Machine-learning estimates, not calculations

Within ML-r2SCAN+rVV10, an AgMg(110) coating on TiO2-terminated BaTiO3(001) (remark: this method failed a lab check: a work of adhesion's change between two substrates) is found to have an interfacial cleavage energy of 1.5 J m⁻².

Within ML-r2SCAN+rVV10, a cubic Ag2O(100)/trigonal GeO2(10-11) stack is found to have a work of separation (WoS) of 1.1 J m⁻².

a tetragonal TaO2(110)/orthorhombic NaAlF4(010) stack was studied in ML-r2SCAN+rVV10 (remark: this method failed a lab check: work of separation), where its work of separation (WoS) equals 0.4 J m⁻².

Within ML-r2SCAN+rVV10, a hexagonal SrAg5(0001)/SiO2(101) (P4_12_12) stack (remark: this method failed a lab check: work of separation) is found to have a work of separation (WoS) of 2.1 J m⁻².

a hexagonal Tm(0001)/hexagonal Os(0001) stack was studied in ML-r2SCAN+rVV10, where its work of separation (WoS) equals 4.4 J m⁻².

Within ML-r2SCAN+rVV10, Pm-3m NbRh3(100) on Cmcm ScSi(001) is found to have a work of separation (WoS) of 4.4 J m⁻².

Within ML-r2SCAN+rVV10, a GaSe(0001) (P6_3/mmc)/tetragonal Ga2Te5(101) stack is found to have a work of separation (WoS) of 0.2 J m⁻².

Within ML-r2SCAN+rVV10, a tetragonal Ag2BaGeS4(001)/cubic SrZrO3(100) stack is found to have a work of separation (WoS) of 0.7 J m⁻².